Machine-learning estimates, not calculations

{"compound": "LaRu2(100) (Fd-3m) covered by Cr2AlC(0001) (P6_3/mmc)", "method": "ML-r2SCAN+rVV10", "ideal work of separation [J/m^2]": 4}
{"compound": "CdAs2(100) (I4_122) covered by Bi(0001) (R-3m)", "method": "ML-r2SCAN+rVV10", "remark": "this method failed a lab check: work of separation", "ideal work of separation [J/m^2]": 0.58}
{"compound": "R-3m YOF(01-12) on R-3m RbDyO2(10-14)", "method": "ML-r2SCAN+rVV10", "ideal work of separation [J/m^2]": 1.03}
{"compound": "MgTe(10-10) (P6_3mc) covered by B6O(10-11) (R-3m)", "method": "ML-r2SCAN+rVV10", "ideal work of separation [J/m^2]": 1.6}
{"compound": "TiAl3(001) (I4/mmm) covered by V3Sn(100) (Pm-3n)", "method": "ML-r2SCAN+rVV10", "ideal work of separation [J/m^2]": 3.24}
{"compound": "Ru(10-10) (P6_3/mmc) covered by Nb3Sn(100) (Pm-3n)", "method": "ML-r2SCAN+rVV10", "ideal work of separation [J/m^2]": 4.83}
{"compound": "Fm-3m Mg2Ge(111) on P21/m ZrSe3(001)", "method": "ML-r2SCAN+rVV10", "ideal work of separation [J/m^2]": 0.92}
{"compound": "Au(111) on Ni2B(112) (CuAl2 structure)", "method": "ML-r2SCAN+rVV10", "remark": "this method has passed no lab check, and failed one on pairs that react", "ideal work of separation [J/m^2]": 3.13}
{"compound": "LiGaO2(100) covered by Ta(110)", "method": "ML-r2SCAN+rVV10", "remark": "this method failed a lab check: a work of adhesion's change between two substrates", "ideal work of separation [J/m^2]": 2.56}
{"compound": "BaBr2(001) (Pnma) covered by CaPdF6(01-12) (R-3)", "method": "ML-r2SCAN+rVV10", "ideal work of separation [J/m^2]": 0.42}
{"compound": "Sr2NBr(10-14) (R-3m) covered by Ar(111) (Fm-3m)", "method": "ML-r2SCAN+rVV10", "ideal work of separation [J/m^2]": 0.14}
{"compound": "CuPN2(100) (I-42d) covered by Ni3B(010) (Pnma)", "method": "ML-r2SCAN+rVV10", "remark": "this method failed a lab check: work of separation", "ideal work of separation [J/m^2]": 3.83}